Estimated by a model fitted to DFT

Calculations on NdHg (111)/CoPt (001) with ML-r2SCAN+rVV10 yield a W$_{sep}$ of 3.5 J/m². Calculations on Cu$_6$Sn$_5$ (110)/Cu$_2$SiSe$_3$ (010) with ML-r2SCAN+rVV10 (remark: this method failed a lab check: work of separation) yield a W$_{sep}$ of 0.9 J/m². With ML-r2SCAN+rVV10, we obtain for Ni$_2$Si (100)/Dy (10$\bar{1}$0) a W$_{sep}$ of 3.7 J/m². Calculations on ZnSnSb$_2$ (110)/K$_3$OI (110) with ML-r2SCAN+rVV10 yield a W$_{sep}$ of 0.3 J/m². Calculations on Nb$_3$Au (111)/NbGa$_3$ (001) with ML-r2SCAN+rVV10 yield a W$_{sep}$ of 3.4 J/m². Calculations on IrO$_2$ (110)/PdS (001) with ML-r2SCAN+rVV10 (remark: this method failed a lab check: work of separation) yield a W$_{sep}$ of 1.3 J/m². With ML-r2SCAN+rVV10, we obtain for KCl (100)/Ga$_4$GeO$_8$ (20$\bar{1}$) a W$_{sep}$ of 0.3 J/m². Calculations on La$_2$GeI$_2$ (0001)/CeO$_2$ (111) with ML-r2SCAN+rVV10 yield a W$_{sep}$ of 0.3 J/m².